All results below come from a machine-learned surrogate that estimates what the named method would give; none is a calculation or measurement. Some random noise has been added.

For the Co(0001)/Sn-ended orthorhombic perovskite-type SrSnO3(010) boundary decorated with 10.2 atoms of Ti per square nanometre (remark: this method failed a lab check: a work of adhesion's change between two substrates), the work of separation (relaxed, with the impurity staying on whichever surface gives the lower energy) at the ML-predicted r2SCAN+rVV10 level of theory is 3.3 J/m2.
Here the relaxed separation work (lower of the values for leaving the impurity on the film or on the substrate) for a layer of Ni(111) on a substrate of baddeleyite-type ZrO2(111) with 10.1 atoms/nm² of S sandwiched between them (remark: this method failed a lab check: a work of adhesion's change between two substrates) is given by ML-predicted r2SCAN+rVV10 as 0.37 J/m².
The relaxed work of separation (impurity left on the energetically preferred surface) that ML-predicted r2SCAN+rVV10 assigns to Cr(110) on rock salt-type NbN(110) with 10.4 H atoms per square nanometre between them (remark: this method has passed no lab check, and failed one on pairs that react) is 2.7 J/m².
Within ML-predicted r2SCAN, the work of separation (relaxed separated slabs minus the joined interface, per unit area, with the impurity on its preferred side) for a layer of Rh(111) on a substrate of Ta-ended TaN(0001) (tungsten carbide structure) with 1/4 ML of H sandwiched between them (remark: not checked against measurements) comes to about 5.08 J/m².
Estimated relaxed adhesion energy (work per area to split the interface, minimized over which surface keeps the impurity) for a film of Au(001) on rutile-type SiO2(110) with B at 5.3 atoms per nm² at the interface (remark: this method failed a lab check: a work of adhesion's change between two substrates) (ML-predicted r2SCAN+rVV10): 1.1 J/m².
If ML-predicted r2SCAN+rVV10 is used for a layer of Ir(111) on a substrate of ilmenite-type ZnTiO3(0001) with 7.9 atoms/nm² of H sandwiched between them (remark: this method failed a lab check: a work of adhesion's change between two substrates), the resulting relaxed separation work (lower of the values for leaving the impurity on the film or on the substrate) is 0.77 J/m².
